These calculated values have been blurred a little, so none is exact

Formula & Symmetry & Case & Method & Remark & Result \\
\hline
bixbyite In$_{2}$O$_{3}$ & Ia$\bar{3}$, cubic & F interstitial defect paired with Mo substituting for In & approximate HSE06 & F_i can rearrange into a lower defect & E$_{bind}$ for (Mo$_{In}$–F$_{i}$)$^{×}$ formed from Mo$_{In}^{•}$ + F$_{i}$′ (positive if bound) 0.82 eV \\
monoclinic HfO$_{2}$ & P2$_{1}$/c, monoclinic & Sc substituting for Hf paired with Lu substituting for Hf & approximate HSE06 & - & E$_{bind}$ for neutral defects (positive if bound) 0.34 eV \\